formula & space group & system & functional & remark & (−1/0) CTL above the VBM [eV] \\
\hline
monoclinic Bi2F2O9Rb2Se3 & Cm & N substitutional on O & ML-HSE06 & further charges may be stable & 1.47 \\
Cu2ZnGeTe4 & I-4 & Zr on Ge's site & ML-HSE06 & further charges may be stable & 0.72 \\
monoclinic GaO4Sc2 & C2/c & interstitial O & ML-r2SCAN+rVV10 with HSE06 band edges & further charges may be stable & 1.58 \\
monoclinic NbS3 & P2_1/c & Cl substitutional on S & ML-r2SCAN+rVV10 with HSE06 band edges & further charges may be stable & 0.65 \\
orthorhombic P6Se17Ti6 & Fdd2 & antisite P on the Se sublattice & ML-HSE06 & further charges may be stable & 0.66 \\
Sr3AlAs3 & Cmce & Co on Al's site & ML-HSE06 & further charges may be stable & 0.40 \\
monoclinic Ba2F10Mg3 & C2/m & S substitutional on F & ML-HSE06 & further charges may be stable & 4.65 \\
GeZrO4 & I41md & Sb on O's site & ML-HSE06 & further charges may be stable & 3.00 \\